# ML estimates for possibly hypothetical materials (not calculations)

[ML-HSE06 hybrid DFT] amorphous Si67Ta30Al3 oxynitride with 31% N (remark: a learned potential made the glass): predicted energy gap including band tails = 3.37 eV
[ML-r2SCAN with HSE06 band edges] TiSi contact to 3C-SiC(001) (remark: this method failed a lab check): Schottky barrier to the conduction band = 0.29 eV
[ML-HSE06 hybrid DFT] Np2 Rb2 S5 in Cmce: predicted energy gap = 1.51 eV
[ML-r2SCAN meta-GGA] Mg3AgTa8 in R3m, (11-20) surface: surface energy σ = 1.95 J/m2
[ML-r2SCAN+rVV10 with HSE06 band edges] Ia-3 Sc2O3(110) on P42/mnm MgTa2O6(100): VBM of Sc2O3 relative to MgTa2O6 = 0.16 eV
[ML-r2SCAN meta-GGA] calcium metasilicate in P4mm, (100) surface, from the bulk band edges: ionization potential = 5.84 eV
[ML-r2SCAN meta-GGA] B5 Ba10 Cu1 N12 in P4/mmm: r2SCAN high-frequency relative permittivity = 4.79
[ML-r2SCAN with HSE06 band edges] ordered Ba0.4Ca0.6F2 in C2/m, F vacancy defect (remark: further charges may be stable): acceptor level (−1/0) above E_v = 8.37 eV
[ML-HSE06 hybrid DFT] Mg1 N4 Sn1 Sr3 in Pnna: high-frequency dielectric constant = 5.34
[ML-r2SCAN+rVV10] Y2Rh3CuHg2 in C2/m, (100) surface: surface energy σ = 1.50 J/m2
[ML-r2SCAN meta-GGA] NiGa contact to Ge(110): interface energy E_int = 0.81 J/m2
[ML-HSE06 hybrid DFT] Gd2 O5 Zr1 in Cmcm, Gd interstitial (remark: further charges may be stable): acceptor level (−1/0) above E_v = 5.37 eV